Output of a DFT surrogate for materials that may not exist (not simulated directly)

We ran ML-r2SCAN meta-GGA on the Ni host with As solute at T = 600 K and found that its GB segregation free energy is -0.63 eV.
When the Pd host with Rh solute at T = 800 K is calculated with ML-r2SCAN meta-GGA, the GB segregation free energy is -0.11 eV.
We ran ML-r2SCAN meta-GGA on Se in Ni at 850 K and found that its GB segregation free energy is -0.88 eV.
When the Cu host with Sn solute at T = 800 K is calculated with ML-r2SCAN meta-GGA, the GB segregation free energy is -0.60 eV.
When the Ir host with Mn solute at T = 900 K is calculated with ML-r2SCAN meta-GGA, the GB segregation free energy is -0.14 eV.
When the Pd host with K solute at T = 600 K is calculated with ML-r2SCAN meta-GGA, the GB segregation free energy is -0.96 eV.
When Sr in Cu at 450 K is calculated with ML-r2SCAN meta-GGA, the GB segregation free energy is -1.99 eV.
We ran ML-r2SCAN meta-GGA on Mn in Ta at 650 K and found that its GB segregation free energy is -0.70 eV.
We ran ML-r2SCAN meta-GGA on the W host with O solute at T = 650 K and found that its GB segregation free energy is -3.15 eV.
When the Mo host with In solute at T = 700 K is calculated with ML-r2SCAN meta-GGA, the GB segregation free energy is -0.91 eV.
We ran ML-r2SCAN meta-GGA on the Ni host with Br solute at T = 900 K and found that its GB segregation free energy is -1.23 eV.
We ran ML-r2SCAN meta-GGA on Tc in Ti at 750 K and found that its GB segregation free energy is -0.44 eV.
We ran ML-r2SCAN meta-GGA on the Al host with Sn solute at T = 700 K and found that its GB segregation free energy is -0.66 eV.
When the Ag host with Se solute at T = 700 K is calculated with ML-r2SCAN meta-GGA, the GB segregation free energy is -0.31 eV.
We ran ML-r2SCAN meta-GGA on the Ni host with Ru solute at T = 850 K and found that its GB segregation free energy is -0.23 eV.
We ran ML-r2SCAN meta-GGA on the Ni host with I solute at T = 550 K and found that its GB segregation free energy is -1.33 eV.
When the Ta host with Al solute at T = 850 K is calculated with ML-r2SCAN meta-GGA, the GB segregation free energy is -0.62 eV.
When S in Ru at 750 K is calculated with ML-r2SCAN meta-GGA, the GB segregation free energy is -1.64 eV.
When germanium in hexagonal close-packed cobalt at 750 K is calculated with ML-r2SCAN meta-GGA, the GB segregation free energy is -0.28 eV.
We ran ML-r2SCAN meta-GGA on Zn in Rh at 750 K and found that its GB segregation free energy is -0.24 eV.
We ran ML-r2SCAN meta-GGA on Bi in hcp Co at 450 K and found that its GB segregation free energy is -0.97 eV.
We ran ML-r2SCAN meta-GGA on the Ru host with Ga solute at T = 700 K and found that its GB segregation free energy is -0.53 eV.
We ran ML-r2SCAN meta-GGA on Cl in Al at 800 K and found that its GB segregation free energy is -1.39 eV.
We ran ML-r2SCAN meta-GGA on the Al host with Te solute at T = 400 K and found that its GB segregation free energy is -1.10 eV.
When the Cu host with Re solute at T = 700 K is calculated with ML-r2SCAN meta-GGA, the GB segregation free energy is -0.26 eV.
We ran ML-r2SCAN meta-GGA on the Mo host with C solute at T = 800 K and found that its GB segregation free energy is -2.22 eV.
We ran ML-r2SCAN meta-GGA on the Cu host with H solute at T = 750 K and found that its GB segregation free energy is -0.20 eV.
We ran ML-r2SCAN meta-GGA on the Ag host with Pb solute at T = 750 K and found that its GB segregation free energy is -0.28 eV.
When F in Ti at 700 K is calculated with ML-r2SCAN meta-GGA, the GB segregation free energy is -0.16 eV.
When the Cu host with In solute at T = 900 K is calculated with ML-r2SCAN meta-GGA, the GB segregation free energy is -0.54 eV.
We ran ML-r2SCAN meta-GGA on the Al host with Tl solute at T = 650 K and found that its GB segregation free energy is -0.75 eV.